Within ML-r²SCAN, Cr6 Fe1 Mn5 N12 in P4mm is found to have a lead of parallel spins over the best other order of -164 meV per magnetic atom.